The (310) face of Fe-Sc-Ga compound FeScGa2 [I-4m2, No. 119] was studied in ML-DFT-r2SCAN, where its surface energy equals 1.40 J/m².
Within ML-DFT-r2SCAN, MnSn on amorphous HfSiO4 (remark: a learned potential made the glass; this method failed a lab check) is found to have an effective work function of 4.65 eV.
MgNb24ZnP15 (magnesium niobium zinc phosphide) [P4/m, No. 83] was studied in ML-DFT-HSE06, where its estimated band gap E_g equals 0.00 eV.
Within ML-DFT-r2SCAN, Ba4AcSb2At5 [P21/m, No. 11] is found to have a G-modulus of 9.1 GPa.
Within ML-r²SCAN+rVV10 with HSE06 band edges, a Mg(0001) contact to cubic CdS(110) (remark: this method failed a lab check) is found to have an electron Schottky barrier of -0.05 eV.
Within ML-GW (G0W0 from r²SCAN), ordered CaSi0.5Ge1.5O4 [P21/c, No. 14] is found to have an estimated band gap E_g of 5.51 eV.
Within ML-r²SCAN+rVV10, Sb2Po2Se [P-62m, No. 189] is found to have an estimated band gap E_g of 0.00 eV.
The (130) face of Sc-Rh-Ag compound ScRhAg [Cmcm, No. 63] was studied in an ML model of the study of adsorption in HSE06+D4 (starting from r²SCAN's structures), where its energy of adsorption of carbon from D4-corrected HSE06 equals 2.54 eV.
Within ML-DFT-r2SCAN, the Mg-Cu-Ga compound Mg6CuGa [I4/mmm, No. 139] is found to have a formation energy per atom of -0.03 eV per atom.
A neutral vacant Tc site (Va(Tc)) in LaTcSi (lanthanum technetium silicide) [P4/nmm, No. 129] (Tc-rich) was studied in ML-DFT-r2SCAN, where its E_f equals 1.72 eV.
Within ML-DFT-r2SCAN, CaLaCuAu9 [Pm] is found to have a G-modulus of 21.6 GPa.
Within ML-r²SCAN and HSE06, CuTaO3F [P-1] is found to have an ε_s of 10.9.
Within ML-DFT-r2SCAN, the (211) face of Gd3AlN (gadolinium aluminum nitride) [Pm-3m, No. 221] is found to have a work function Φ of 2.86 eV.
2L-Zr5As2S4 was studied in ML-r²SCAN+rVV10 (remark: this method failed a lab check), where its work of adhesion equals 0.378 J/m².
Within ML-DFT-r2SCAN, Ce3Ti2CrCu2Te10 [P-3m1] is found to have an estimated band gap E_g of 0.00 eV.
Within ML-DFT-r2SCAN, Bi2MnF8 [P4/mcc] is found to have a G-modulus of 28.3 GPa.